Estimates for ideal, clean interfaces

With estimated r2SCAN+rVV10, we obtain for P2₁/m NbSe₃(001) grown on P6₃/mmc V₂GaC(0001) an ideal work of separation of 3.27 J/m^2.
With estimated r2SCAN+rVV10, we obtain for Pm3̄m MgAg(100) grown on I4/mcm Mo₅Si₃(100) an ideal work of separation of 2.64 J/m^2.